Values estimated by a neural network

When Pb2CoO2I2 [C2/m] is calculated with ML-r2SCAN shifted to the HSE06 gap + spin-orbit coupling, the estimated absorption threshold measured from the band-gap energy is 0.16 eV.
We ran ML-r2SCAN+rVV10 shifted to the HSE06 gap on GaInMgS₄ [I4̄, tetragonal] and found that its estimated absorption threshold measured from the band-gap energy is 0.04 eV.
When NbC₁₀N₂H₁₀Cl₄ [C2/m, monoclinic] is calculated with ML-r2SCAN+rVV10 shifted to the HSE06 gap, the estimated absorption threshold measured from the band-gap energy is 0.13 eV.
When yttrium orthophosphate [I4₁/amd, tetragonal] is calculated with ML-r2SCAN shifted to the HSE06 gap + spin-orbit coupling, the estimated absorption threshold measured from the band-gap energy is 0.23 eV.
When RbGa3I4 [Cmmm] is calculated with ML-r2SCAN+rVV10 shifted to the HSE06 gap, the estimated absorption threshold measured from the band-gap energy is 0.10 eV.
We ran ML-r2SCAN shifted to the HSE06 gap on magnesium tungsten oxide [P2/c, monoclinic] and found that its estimated absorption threshold measured from the band-gap energy is 0.16 eV.
We ran ML-r2SCAN shifted to the HSE06 gap on K2CuF6 [I4/mmm] and found that its estimated absorption threshold measured from the band-gap energy is 0.14 eV.
We ran ML-r2SCAN+rVV10 shifted to the HSE06 gap on C₁₀H₁₆Cl₆In₂P₂ [Cm, monoclinic] and found that its estimated absorption threshold measured from the band-gap energy is 0.08 eV.
When WUBa₂S₆ [Imm2, orthorhombic] is calculated with ML-r2SCAN+U shifted to the HSE06 gap, the estimated absorption threshold measured from the band-gap energy is 0.11 eV.
When NpK₄S₅ [I4/m, tetragonal] is calculated with ML-r2SCAN+rVV10 shifted to the HSE06 gap, the estimated absorption threshold measured from the band-gap energy is 0.13 eV.
When Nb₂AgF₅ [Cmcm, orthorhombic] is calculated with ML-r2SCAN shifted to the HSE06 gap, the estimated absorption threshold measured from the band-gap energy is 0.33 eV.
When NaSr3AuO6 [R-3c] is calculated with ML-r2SCAN shifted to the HSE06 gap, the estimated absorption threshold measured from the band-gap energy is 0.12 eV.